Approximate values from a learned model (not calculations)

With ML-r²SCAN, we obtain for CaIrCuAl5 (space group Imm2) a formation energy per atom including spin-orbit coupling of -0.54 eV atom⁻¹.
With ML-r²SCAN, we obtain for VTaBaO6 (space group Pmc21, orthorhombic) a K of 95 GPa.